Estimated by a model fitted to DFT

crystal  space group  system  functional  remark  result
θ-Al2O3  C2/m  Fe atom occupying an Al site beside C on the O site  ML-estimated HSE06  shallow levels aren't counted  +3/+2 ionization level above the VBM 2.01 eV
4H-SiC  -  nearest-neighbor pair of a Ti_C substitution and carbon in place of one silicon atom  estimated HSE06  shallow levels aren't counted  position of the +2/+1 level above the VBM 0.54 eV
β-Si3N4  -  substitutional In on the Si site and a single Ti atom replacing Si side by side  estimated HSE06  -  binding energy in the neutral charge state 0.11 eV
zinc-blende GaP  -  one Cu atom in an interstitial position immediately neighbouring an extra Mn atom between lattice sites  ML-estimated HSE06  -  binding energy of the pair in charge state +1 0.41 eV
In2O3  Ia-3  He migration by the interstitial mechanism, bixbyite, charge +2  ML-HSE06  -  energy barrier for diffusion (excluding formation) 1.27 eV
InGaZnO4  P2/m  tellurium on the oxygen site paired with a potassium interstitial, an ordered alloy  surrogate HSE06  shallow levels aren't counted  ε(+3/+1) − E_V 0.83 eV
ceria (CeO2)  Fm-3m  nearest-neighbour configuration of one Ge atom in place of a host Ce atom and a vacancy left by a missing Ce atom  estimated HSE06  shallow levels aren't counted  depth of the 0/-1 level below the CBM 2.23 eV
ferroelectric orthorhombic HfO2  -  extra Na atom between lattice sites adjacent to the Na_Hf substitutional defect  ML-predicted HSE06  -  fixed-charge binding energy (q = 0) 0.72 eV
HfZrO4  Pc  interstitially diffusing Cu in the -1 charge state, ordered ferroelectric  surrogate r2SCAN  -  energy barrier for diffusion (excluding formation) 1.19 eV
diamond  -  interstitial Pt atoms carrying total charge +2  estimated r2SCAN  -  migration enthalpy 3.58 eV
WS2  P63/mmc  migration of interstitial gallium, bulk 2H, charge +1  estimated HSE06  -  migration barrier 1.31 eV
quartz-type GeO2  -  1NN complex of the Se-on-O substitution with the P_O substitutional defect  ML-HSE06  -  equilibrium binding energy at the conduction band's bottom 0.58 eV
wurtzite GaN  -  H atom at an interstitial site in charge state -1  surrogate HSE06  -  migration barrier 1.72 eV
α-quartz SiO2  P3221  As on Si's site next to Na on Si's site  surrogate HSE06  -  binding energy (Fermi level at mid-gap) 3.35 eV
silicon  -  one Cl atom in an interstitial position immediately neighbouring a single Au atom replacing Si  ML-HSE06  -  fixed-charge binding energy for Au_Si(-1) + Cl_i(+1) → Au_Si–Cl_i(0) 1.25 eV
zinc-blende GaAs  F-43m  vacant As site as a nearest neighbour of Ta substituting for Ga  ML-predicted HSE06  -  fixed-charge binding energy for Ta_Ga(+1) + v_As(-1) → Ta_Ga–v_As(0) 1.18 eV
tetragonal rutile SnO2  -  complex of substitutional Mg on the Sn sublattice and substitutional Nb on the Sn sublattice  surrogate HSE06  -  binding energy of the complex formed via Mg_Sn(-2) + Nb_Sn(+1) → Mg_Sn–Nb_Sn(-1) 1.39 eV
ZrSiO4  I41/amd  W on Zr's site next to interstitial Ni  ML-estimated HSE06  shallow levels aren't counted  ε(+3/+2) referenced to the valence band edge 2.18 eV
ZnSe  F-43m  In migration by the interstitial mechanism, zinc-blende, charge +3  ML-r2SCAN  -  migration barrier 1.17 eV
rock-salt MgO  -  nearest-neighbour pair of Mg at an interstitial site and Al occupying one Mg site  ML-predicted HSE06  shallow levels aren't counted  position of the +2/+1 level above the VBM 5.2 eV
bulk 2H-WSe2  -  B_W-Fe_W complex  surrogate HSE06  -  charge-conserving binding energy for B_W(-3) + Fe_W(0) → B_W–Fe_W(-3) -0.06 eV
β-Ga2O3  C2/m  K on Ga's site next to interstitial O  ML-predicted HSE06  shallow levels aren't counted  location of ε(-2/-4) above the valence band edge 3.83 eV
cubic BN  -  Br_N substitutional defect as a nearest neighbour of substitutional P on the B site  ML-HSE06  -  binding energy (positive if they attract) (Br_N(0) + P_B(0) + e⁻ → Br_N–P_B(-1)) 2.99 eV
ZrN  Fm-3m  Ga migration by the vacancy mechanism, rock-salt, on Zr's site, paired with a vacancy of Zr  ML-r2SCAN  -  migration barrier 3.69 eV